Machine-learning estimates, not calculations

When Fm-3m LaMg3(111) on Cmcm ZrGe2(010) is calculated with surrogate r2SCAN+rVV10, the interface separation energy is 2.6 J m⁻². When TaO2(110) on Ba2NF(0001) is calculated with surrogate r2SCAN+rVV10 (remark: this method failed a lab check: work of separation), the interface separation energy is 1.71 J m⁻². We ran surrogate r2SCAN+rVV10 on hexagonal GaN(11-20) on CsS(011) and found that its interface separation energy is 0.53 J m⁻². We ran surrogate r2SCAN+rVV10 on cubic C(111) on BeS(110) and found that its interface separation energy is 1.78 J m⁻². When YCo5(0001) on Rb2O(111) is calculated with surrogate r2SCAN+rVV10 (remark: this method failed a lab check: work of separation), the interface separation energy is 0.67 J m⁻². When Co2FeSi(110) on CoGa(110) is calculated with surrogate r2SCAN+rVV10, the interface separation energy is 4.17 J m⁻². When Ru(0001) on LaOF(100) is calculated with surrogate r2SCAN+rVV10 (remark: this method failed a lab check: work of separation), the interface separation energy is 0.88 J m⁻². When TaAs(101) on Lu(0001) is calculated with surrogate r2SCAN+rVV10, the interface separation energy is 3.72 J m⁻². When Nb5Si3(100) on Sr2Si(100) is calculated with surrogate r2SCAN+rVV10 (remark: this method failed a lab check: work of separation), the interface separation energy is 1.9 J m⁻². When NaBiO3(0001) on CdAs2(100) is calculated with surrogate r2SCAN+rVV10, the interface separation energy is 0.85 J m⁻². When Os(0001) on KTaO3(110) (cubic perovskite structure) is calculated with surrogate r2SCAN+rVV10 (remark: this method failed a lab check: a work of adhesion's change between two substrates), the work of interfacial separation per unit area is 1 J m⁻². We ran surrogate r2SCAN+rVV10 on Pt(111) on Sc-terminated ScB2(0001) (remark: this method has passed no lab check, and failed one on pairs that react) and found that its work of interfacial separation per unit area is 5.51 J m⁻². We ran surrogate r2SCAN+rVV10 on α-W(110) on BiF3(100) (remark: this method failed a lab check: work of separation) and found that its interface separation energy is 1.51 J m⁻². When NbGe2(0001) on InP(111)B is calculated with surrogate r2SCAN+rVV10 (remark: this method failed a lab check: work of separation), the interface separation energy is 1.77 J m⁻². When NaInSe2(10-14) on Cu3NbSe4(100) is calculated with surrogate r2SCAN+rVV10, the interface separation energy is 0.71 J m⁻². When LaCd(100) on BaTe(100) is calculated with surrogate r2SCAN+rVV10 (remark: this method failed a lab check: work of separation), the interface separation energy is 0.77 J m⁻². When Ti6Ge5(010) on hexagonal GaN(11-20) is calculated with surrogate r2SCAN+rVV10 (remark: this method failed a lab check: work of separation), the interface separation energy is 2.47 J m⁻². When RbNdS2(0001) on Li2Se(111) is calculated with surrogate r2SCAN+rVV10, the interface separation energy is 0.28 J m⁻². When TaMoN(001) on Mo(110) is calculated with surrogate r2SCAN+rVV10, the interface separation energy is 3.27 J m⁻². When LaTe(100) on Pt(100) is calculated with surrogate r2SCAN+rVV10, the interface separation energy is 3.25 J m⁻². We ran surrogate r2SCAN+rVV10 on NbP(101) on Er2O2Se(0001) (remark: this method failed a lab check: work of separation) and found that its interface separation energy is 1.41 J m⁻². When V3Sb(100) on GaF3(10-14) is calculated with surrogate r2SCAN+rVV10 (remark: this method failed a lab check: work of separation), the interface separation energy is 1.87 J m⁻². When Ti3InN(110) on TaSi2(10-10) is calculated with surrogate r2SCAN+rVV10, the interface separation energy is 4.37 J m⁻². When CuAu(101) on TiAl-ended Ti3AlC(111) (antiperovskite structure) is calculated with surrogate r2SCAN+rVV10 (remark: this method has passed no lab check, and failed one on pairs that react), the work of interfacial separation per unit area is 3.61 J m⁻².